Q: What does ML-r²SCAN give for Ta$_{2}$Rh$_{7}$ (space group C2/m)?
A: The Q$_{LSP}$ (−ε′/ε″) at 633 nm is 0.16.

Q: What does ML-r2SCAN+SOC give for Rb$_{4}$ScCoF$_{10}$ (space group P4/mnc)?
A: The energy separation of the spin-split valence bands is 0.00 meV.